interface of KTa0.75Nb0.25O3 with potassium niobate, (001) orientation, at the in-plane lattice constant of KNbO3 by an ML model of a dielectric-dependent hybrid with spin–orbit coupling (remark: this method failed a lab check) -> conduction band offset (KNbO3 relative to KTa0.75Nb0.25O3) -0.43 eV
β-Al0.25Ga1.75O3/β-Al0.75Tl0.5Ga0.75O3 on β-AlIn0.25Ga0.75O3(001) by an ML model of a dielectric-dependent hybrid with spin–orbit coupling (remark: this method failed a lab check) -> conduction band offset (β-Al0.75Tl0.5Ga0.75O3 relative to β-Al0.25Ga1.75O3) -0.21 eV
interface of sodium tantalate with lanthanum scandate, (001) orientation, at the in-plane lattice constant of AgNb0.75Sb0.25O3 by an ML model of a dielectric-dependent hybrid with spin–orbit coupling (remark: this method failed a lab check) -> conduction band offset (LaScO3 relative to NaTaO3) 2.20 eV
Ba0.5Ca0.5TiO3/CaHfO3 on SrZrO3(001) by an ML model of a dielectric-dependent hybrid with spin–orbit coupling (remark: this method failed a lab check) -> conduction band offset (CaHfO3 relative to Ba0.5Ca0.5TiO3) 2.64 eV
Ba0.5Pb0.5TiO3/Sr0.5Ca0.5ZrO3 on SrHf0.5Ti0.5O3(001) by an ML model of a dielectric-dependent hybrid with spin–orbit coupling (remark: this method failed a lab check) -> conduction band offset (Sr0.5Ca0.5ZrO3 relative to Ba0.5Pb0.5TiO3) 2.09 eV
β-Al0.5In0.5GaO3/β-Al1.5Ga0.5O3 on β-Ga2O3(010) by an ML model of a dielectric-dependent hybrid with spin–orbit coupling (remark: this method failed a lab check) -> conduction band offset (β-Al1.5Ga0.5O3 relative to β-Al0.5In0.5GaO3) 1.58 eV
interface of β-Al1.5In0.25Ga0.25O3 with β-Al0.75In0.5Ga0.75O3, (001) orientation, at the in-plane lattice constant of β-Al0.75In0.25GaO3 by an ML model of a dielectric-dependent hybrid with spin–orbit coupling (remark: this method failed a lab check) -> conduction band offset (β-Al0.75In0.5Ga0.75O3 relative to β-Al1.5In0.25Ga0.25O3) -0.82 eV
interface of Ba0.5Pb0.5HfO3 with Ba0.5Sr0.5HfO3, (001) orientation, at the in-plane lattice constant of NdScO3 by an ML model of a dielectric-dependent hybrid with spin–orbit coupling (remark: this method failed a lab check) -> conduction band offset (Ba0.5Sr0.5HfO3 relative to Ba0.5Pb0.5HfO3) 1.01 eV
interface of β-Al0.5In0.5GaO3 with β-(Al0.75Ga0.25)2O3, (001) orientation, at the in-plane lattice constant of β-Al0.75Ga1.25O3 by an ML model of a dielectric-dependent hybrid with spin–orbit coupling (remark: this method failed a lab check) -> conduction band offset (β-Al1.5Ga0.5O3 relative to β-Al0.5In0.5GaO3) 1.45 eV
CaSnO3/Ba0.5Ca0.5SnO3 on Ba0.5Pb0.5TiO3(001) by an ML model of a dielectric-dependent hybrid with spin–orbit coupling (remark: this method failed a lab check) -> conduction band offset (Ba0.5Ca0.5SnO3 relative to CaSnO3) -0.68 eV
interface of lead metagermanate with lanthanum aluminate, (001) orientation, at the in-plane lattice constant of CaTiO3 by an ML model of a dielectric-dependent hybrid with spin–orbit coupling (remark: this method failed a lab check) -> conduction band offset (LaAlO3 relative to PbGeO3) 3.80 eV
LaScO3/Ba0.5Sr0.5Sn0.75Ge0.25O3 on KSbO3(001) by an ML model of a dielectric-dependent hybrid with spin–orbit coupling (remark: this method failed a lab check) -> conduction band offset (Ba0.5Sr0.5Sn0.75Ge0.25O3 relative to LaScO3) -3.16 eV
interface of β-(In0.125Ga0.875)2O3 with β-(Al0.625Ga0.375)2O3, (−201) orientation, at the in-plane lattice constant of β-Al0.5In0.25Ga1.25O3 by an ML model of a dielectric-dependent hybrid with spin–orbit coupling (remark: this method failed a lab check) -> conduction band offset (β-Al1.25Ga0.75O3 relative to β-In0.25Ga1.75O3) 1.02 eV
interface of β-(In0.125Ga0.875)2O3 with β-Al0.5In0.5GaO3, (010) orientation, at the in-plane lattice constant of β-Al0.25In0.5Ga1.25O3 by an ML model of a dielectric-dependent hybrid with spin–orbit coupling (remark: this method failed a lab check) -> conduction band offset (β-Al0.5In0.5GaO3 relative to β-In0.25Ga1.75O3) 0.18 eV
interface of potassium niobate with Ba0.5Sr0.5TiO3, (001) orientation, at the in-plane lattice constant of Ba0.5Sr0.5HfO3 by an ML model of a dielectric-dependent hybrid with spin–orbit coupling (remark: this method failed a lab check) -> conduction band offset (Ba0.5Sr0.5TiO3 relative to KNbO3) 0.40 eV
interface of β-Al1.25In0.25Ga0.5O3 with β-AlIn0.5Ga0.5O3, (001) orientation, at the in-plane lattice constant of β-Al0.25Ga1.75O3 by an ML model of a dielectric-dependent hybrid with spin–orbit coupling (remark: this method failed a lab check) -> conduction band offset (β-AlIn0.5Ga0.5O3 relative to β-Al1.25In0.25Ga0.5O3) -0.55 eV